ML-r2SCAN with HSE06 band edges gives GaN(0001̄) covered by ZrB₂ (remark: this method failed a lab check) a ΦBn of -0.08 eV.